Learned estimates of DFT results for real and hypothetical materials (not calculations)

Q: What does ML-r2SCAN+rVV10 with HSE06 band edges give for P63/mmc Hf2S(10-12) on Pm-3m Ca3BiN(100) (remark: this method failed a lab check)?
A: The Schottky barrier to the conduction band is 0.47 eV.

Task: estimate the ML-r2SCAN+rVV10 result for a film of CuPd(110) on C-terminated Ti$_3$AlC(001) (antiperovskite structure) (remark: this method failed a lab check).
Answer: separation work 3.67 J m⁻²

Q: What does ML-DFT (r2SCAN) give for the In1 Y2(10-10) surface (P6$_3$/mmc)?
A: The surface energy per unit area is 1.10 J m⁻².

Task: estimate the ML-hybrid DFT (HSE06) result for H$_{\mathrm{i}}$ in yttrium oxytungstate (P2$_1$2$_1$2$_1$) (remark: further charges may be stable).
Answer: charge-state transition level (0/1−) referenced to the VBM 4.56 eV

Q: What does ML-r2SCAN+rVV10 with HSE06 band edges give for Fm-3m Ag(111) on P-421m BaTe3(100) (remark: this method failed a lab check)?
A: The Schottky barrier to the conduction band is 0.50 eV.

Q: What does ML-DD-RSH-CAM give for Mg$_{\mathrm{In}}$ in Ga2 In1 P3 (Cc) (remark: further charges may be stable)?
A: The charge-state transition level (0/1−) referenced to the VBM is 0.01 eV.

Task: estimate the ML-DFT (r2SCAN) result for Ca1 S4 Tm2 (Pnma).
Answer: electron band mass 0.52 m_0

Task: estimate the ML-RPBE result for the Be2 Ni5 Ta1(110) surface (Cmmm).
Answer: RPBE ΔE$_{ads}$(*H) -0.55 eV

Q: What does ML-r2SCAN+rVV10 give for a cubic sodium fluoride (100)/orthorhombic silver metagermanate (010) junction (remark: this method failed a lab check)?
A: The ideal work of separation (W$_{sep}$) is 0.58 J m⁻².

Q: What does ML-DFT (r2SCAN) give for Au1 Mg8 Pt2 (Immm)?
A: The intraband plasma frequency is 5.62 eV.

Q: What does ML-hybrid DFT (HSE06) give for Ga1 S2 Sb1 Se1 (Cmc2$_1$)?
A: The predicted bandgap is 2.04 eV.

Q: What does ML-DFT (r2SCAN) give for the (201) surface of Sr2ZrO4 (Pbam)?
A: The surface energy per unit area is 0.94 J m⁻².

Q: What does ML-r2SCAN+rVV10 give for Ag4 Cs2 I14 La2 Ru1 (R-3)?
A: The predicted bandgap is 1.69 eV.

Q: What does an ML model of the study of a defect (r2SCAN+rVV10, against HSE06's band edges, with one trapped carrier's self-interaction removed) give for H$_{\mathrm{i}}$ in I9 Rb5 Tl4 (I4/mmm) (remark: further charges may be stable)?
A: The formation energy of the defect with the Fermi level at mid-gap, under growth conditions that favour it is 2.01 eV.

Q: What does ML-r2SCAN+U give for beta-AgCuPO$_4$ (300 K)?
A: The isotopically pure κ$_{ph}$ is 1.39 W/mK.

Task: estimate the ML-r2SCAN with HSE06 band edges result for Mg$_{\mathrm{Ba}}$ in Ba1 O9 Te1 W2 (P2$_1$) (at the chemical potential limit most favorable to the defect) (remark: further charges may be stable).
Answer: defect formation enthalpy with the Fermi energy at midgap 1.72 eV